Values estimated by a neural network (not simulated directly):

When S on Bi's site in Bi2W3O12 (Pbcn) is calculated with ML-HSE (remark: further charges may be stable), the ε(+1/0) − E_v is 2.79 eV.
We ran ML-r²SCAN on Sr2Y9Al16 (Immm) and found that its free-carrier plasma frequency is 2.28 eV.
We ran ML-r²SCAN on Th2Al6Zn4Pt (R-3m, no. 166) and found that its estimated E_g is 0.00 eV.
When bilayer TaSe2 is calculated with ML-r2SCAN+rVV10 (remark: this method failed a lab check), the work of adhesion (W_ad) is 0.359 J m-2.
When a R3c BiFeO3(11-20)/I-42d CuAlS2(101) junction is calculated with ML-r2SCAN+rVV10 (remark: this method failed a lab check), the ideal work of separation (W_sep) is 1.67 J m-2.
We ran ML-r²SCAN on Y2SbBr2 (P-3m1, no. 164) and found that its modulus of rigidity is 10.9 GPa.
We ran ML-r2SCAN+rVV10 on amorphous Mo58Hf37Zr5 oxide (remark: a learned potential made the glass) and found that its E is 64 GPa.
When Ca6Sc10Nb3Rh10 (Immm, no. 71) is calculated with ML-r²SCAN, the bulk modulus B_0 is 77 GPa.
When an interstitial H atom in 1:2 ordered perovskite barium magnesium niobate (at the chemical potential limit most favorable to the defect) is calculated with ML-r2SCAN with HSE06 band edges (remark: further charges may be stable), the energy of defect formation with the Fermi level at the gap centre is 0.44 eV.
We ran ML-r2SCAN+rVV10 on the (210) facet of CuAt (F-43m, no. 216) and found that its surface energy is 0.26 J m-2.
We ran ML-r²SCAN on Be6BCl3F12 (R-3m, no. 166) and found that its average electron effective mass is 0.69 m₀.
When Fr2CuH3 (C2/c) (temperature: 300) is calculated with ML-r²SCAN, the isotropic average of the lattice thermal conductivity tensor at 300 K without isotopic disorder (phonon Boltzmann equation, r2SCAN meta-GGA) is 0.80 W m⁻¹ K⁻¹.
When ErBi on AlGaN2(000-1) is calculated with ML-r2SCAN with HSE06 band edges (remark: this method failed a lab check; 4f levels left out), the n-type SBH is 1.61 eV.
We ran ML-r²SCAN on IrZn/HfSiO4 (remark: a learned potential made the glass; this method failed a lab check) and found that its effective work function (EWF) is 4.25 eV.
When the (110) facet of NiPIr3Rh3 (Pm-3m, no. 221) is calculated with an ML model of the study of adsorption in HSE06+D4 (starting from r2SCAN's structures), the HSE06-D4 adsorption energy of CO is -2.49 eV.
When Cu and Be on each other's sites in Be3Cd2Cu5Sn10P10 (Cmme) (charge: 0) is calculated with ML-r²SCAN, the energy required to interchange two atoms on nearby lattice sites is 0.20 eV.
When the (001) facet of ordered Na2.5Li2.5IO6 (P-1, no. 2) is calculated with ML-r²SCAN, the surface energy is 0.66 J m-2.
We ran ML-r2SCAN+rVV10 on a learned potential's paths on V_S migration in NaFeS2 (I4/mcm, no. 140) (ion charge: -2, path: the easiest) and found that its migration energy is 0.69 eV.
When amorphous Te76Ge21Ga3 is calculated with ML-r2SCAN+rVV10 (remark: a learned potential made the glass), the E is 20.2 GPa.
We ran an ML model of a learned potential on amorphous Al2O3-GeO2-MgO (24.4 mol% GeO2 and 22.9 mol% MgO, balance Al2O3) and found that its density ρ is 3.11 g cm⁻³.
When strontium scandate (C2/c, no. 15) is calculated with ML-r2SCAN+U, the bulk modulus B_0 is 131 GPa.
We ran ML-HSE06, on the structure from r2SCAN+U on Cs2MnO2 (Ibam, no. 72) and found that its high-frequency dielectric constant is 3.43.
When Ir/Mg site exchange in Mg6Ir2O9 (P-31m, no. 162) (charge: 0) is calculated with ML-r²SCAN, the energy required to interchange two atoms on nearby lattice sites is 1.84 eV.
We ran ML-r²SCAN on the (110) facet of In3Ge (Pm-3m, no. 221) and found that its workfunction is 4.04 eV.
We ran ML-r²SCAN on Ca3ScSe4 (Cmmm) and found that its bulk modulus B_0 is 60 GPa.
When amorphous Al52Y22Zr20Si6 oxide is calculated with ML-r2SCAN+rVV10 (remark: a learned potential made the glass), the density ρ is 4.14 g cm⁻³.
When the Cu(111)/CdF2(110) interface is calculated with ML-r2SCAN+rVV10 with HSE06 band edges, the n-type SBH is 0.92 eV.
When Y8Ni8AgIr3 (P2_1/m, no. 11) is calculated with ML-r²SCAN, the modulus of rigidity is 35.6 GPa.
When BiNi3O6 (P-43m, no. 215) is calculated with ML-r2SCAN+U, the enthalpy of formation is -0.96 eV atom⁻¹.
We ran ML-r2SCAN+rVV10 with HSE06 band edges on monolayer PtS2 on NiAl(110) (remark: this method failed a lab check) and found that its n-type SBH is 1.22 eV.
When C7H4Cl4FGaO (P2_1/m, no. 11) is calculated with ML-DD-r2SCANH, the estimated E_g is 6.34 eV.
When NaSb3Te6 (Cm, no. 8) (300 K) is calculated with ML-r2SCAN+rVV10, the lattice thermal conductivity without isotope scattering is 0.82 W m⁻¹ K⁻¹.